ML-r²SCAN gives glassy Co0.67Fe0.22Se0.11 (remark: a learned potential made the glass; the modulus is about 15% above a fully relaxed glass's) an E of 127 GPa. ML-r2SCAN+rVV10 gives amorphous B78Mo22 oxide (remark: a learned potential made the glass) an E of 35.1 GPa. ML-r2SCAN+rVV10 predicts that glassy Hf0.47Zr0.33Ba0.2O1.8 (remark: a learned potential made the glass) has an E of 105 GPa. ML-r2SCAN+rVV10 gives amorphous Si57N43 at 2.981 g/cm³ (remark: a learned potential made the glass) an E of 222 GPa. ML-r2SCAN+rVV10 gives amorphous Si87B13 oxynitride with 18% N (remark: a learned potential made the glass) an E of 83 GPa. ML-r2SCAN+rVV10 predicts that glassy Ta0.61Ti0.25Al0.14O2.235 (remark: a learned potential made the glass) has an E of 99 GPa. ML-r2SCAN+rVV10 predicts that glassy Al0.59Si0.28B0.13O1.64 (remark: a learned potential made the glass) has an E of 101 GPa. ML-r²SCAN gives melt-quenched amorphous Co0.4Nb0.22Fe0.18B0.2 (remark: a learned potential made the glass; the modulus is about 15% above a fully relaxed glass's) an E of 179 GPa. ML-r²SCAN predicts that melt-quenched amorphous Fe0.71Ca0.07B0.22 (remark: a learned potential made the glass; the modulus is about 15% above a fully relaxed glass's) has an E of 137 GPa. ML-r2SCAN+rVV10 gives glassy Hf0.64Sr0.27In0.09O1.685 (remark: a learned potential made the glass) an E of 107 GPa. ML-r2SCAN+rVV10 predicts that glassy SiBBaOxNy (Si:B:Ba = 85:8:7, O:N = 17:83) (remark: a learned potential made the glass) has an E of 184 GPa. ML-r2SCAN+rVV10 predicts that glassy Zr0.32Si0.14N0.28H0.26 (density 1.978 g/cm³) (remark: a learned potential made the glass) has an E of 116 GPa. ML-r2SCAN+rVV10 predicts that glassy Ge0.08Te0.85Se0.07 (remark: a learned potential made the glass) has an E of 18.7 GPa. ML-r²SCAN gives melt-quenched amorphous Ta0.79Si0.06P0.15 (remark: a learned potential made the glass; the modulus is about 15% above a fully relaxed glass's) an E of 185 GPa. ML-r2SCAN+rVV10 gives glassy Si0.68B0.28Li0.04O1.8 (remark: a learned potential made the glass) an E of 50.8 GPa. ML-r2SCAN+rVV10 predicts that glassy Si0.38B0.38Ca0.24O1.57 (remark: a learned potential made the glass) has an E of 56 GPa. ML-r2SCAN+rVV10 gives amorphous Ti75Nb10Ta9W6 oxide (remark: a learned potential made the glass) an E of 106 GPa. ML-r²SCAN gives melt-quenched amorphous Fe0.83Mo0.02B0.15 (remark: a learned potential made the glass; the modulus is about 15% above a fully relaxed glass's) an E of 164 GPa. ML-r²SCAN predicts that melt-quenched amorphous Nb0.49Fe0.26Sc0.13Cr0.12 (remark: a learned potential made the glass; the modulus is about 15% above a fully relaxed glass's) has an E of 93 GPa. ML-r2SCAN+rVV10 gives amorphous Ge65Co35 oxide (remark: a learned potential made the glass) an E of 57 GPa. ML-r2SCAN+rVV10 predicts that amorphous Si53B38Na9 oxide (remark: a learned potential made the glass) has an E of 44.3 GPa. ML-r2SCAN+rVV10 predicts that glassy P0.68Bi0.24Al0.08O2.18 (remark: a learned potential made the glass) has an E of 51.4 GPa. ML-r2SCAN+rVV10 predicts that amorphous N43Ti45C12 at 3.097 g/cm³ (remark: a learned potential made the glass) has an E of 345 GPa. ML-r2SCAN+rVV10 predicts that amorphous Ag44Fe26Al23Ga7 oxide (remark: a learned potential made the glass) has an E of 81 GPa.